Machine-learning estimates for real and hypothetical materials (not first-principles results)

Q: What does ML-r2SCAN meta-GGA give for ZrNi₃Sn₂ in P6̄2m, #189?
A: The electronic density of states at the Fermi level N(EF) is 0.491 per eV per atom.

Q: What does ML-r2SCAN meta-GGA give for Zr₄V₅ZnFe₆Ru in Cm, #8?
A: The electronic density of states at the Fermi level N(EF) is 0.72 per eV per atom.

Task: estimate the ML-r2SCAN meta-GGA result for Ni₆Ge₂Si in P6̄2m, #189.
Answer: electronic density of states at the Fermi level N(EF) 0.235 per eV per atom

Q: What does ML-r2SCAN+rVV10 give for LaPd₈S₁₆ in P3̄m1, #164?
A: The electronic density of states at the Fermi level N(EF) is 0.374 per eV per atom.

Task: estimate the ML-r2SCAN meta-GGA result for La₇Ir₂In₂ in Cmmm, #65.
Answer: electronic density of states at the Fermi level N(EF) 0.95 per eV per atom

Q: What does ML-r2SCAN meta-GGA give for Ti₃Re₂Ge₅Ru₄ in P6₃/mmc, #194?
A: The electronic density of states at the Fermi level N(EF) is 0.624 per eV per atom.

Task: estimate the ML-r2SCAN meta-GGA result for HfV3C2As2 in P3m1.
Answer: electronic density of states at the Fermi level N(EF) 0.375 per eV per atom

Task: estimate the ML-r2SCAN meta-GGA result for NiCuTe2 in P-3m1.
Answer: electronic density of states at the Fermi level N(EF) 0.465 per eV per atom